Calculated results with some random noise added

{"compound": "o-hafnia", "space_group": "Pca2₁", "system": "oxygen vacancy defect next to substitutional nitrogen on the oxygen site (VO–NO)", "method": "approximate HSE06 hybrid DFT", "remark": "a level of N_O–v_O may be missing", "binding energy of the complex (N_O⁻ + Vac_O²⁺ -> (N_O–Vac_O)⁺, energy released on pairing) [eV]": 0.94}
{"compound": "alpha-aluminum oxide", "system": "substitutional nitrogen on the oxygen site next to substitutional carbon on the oxygen site (NO–CO)", "method": "approximate HSE06 hybrid DFT", "binding energy of the complex (Fermi level at the conduction band minimum, energy released on pairing) [eV]": -0.2}
{"compound": "SiC (silicon carbide)", "space_group": "P6₃mc", "system": "vacancy-mediated nitrogen diffusion on the silicon sublattice, 4H, charge state +1", "method": "approximate r2SCAN meta-GGA", "remark": "In r2SCAN a form with the empty site further from the guest, or the host further rearranged, lies up to 0.9 eV below the lowest compact form; In r2SCAN the search met a form with two or more host atoms on other elements' sites, 7.3 eV under the path's top; The program warned of excitonic_instability at the lowest form or on the highest hop, so an electronic state may not be the lowest; At the highest saddle the closed shell isn't the lowest electronic state", "ΔEm for migration in the (0 0 1) plane [eV]": 6.39}
{"compound": "AlN (aluminum nitride)", "system": "substitutional lithium on the aluminum site next to substitutional boron on the aluminum site (LiAl–BAl)", "method": "approximate HSE06 hybrid DFT", "trap level Et − Ev (-/0) [eV]": 1.4}
{"compound": "α-quartz SiO2", "space_group": "P3221", "system": "Ge on Si's site next to interstitial Cu", "method": "approximate HSE06 hybrid DFT", "trap depth Ec − Et (+/2+) [eV]": 6.23}